Estimated by a model fitted to DFT

When Sc on Hf's site next to interstitial N in monoclinic HfO2 [P21/c] is calculated with surrogate hybrid DFT (HSE06) (remark: shallow levels aren't counted), the transition level above valence band (0/-2) is 2.9 eV.